Compound, Method, Remark, n-type Schottky barrier [eV]
HfCo–BAs(110) interface, ML-r²SCAN with HSE06 band edges, this method failed a lab check, 1.39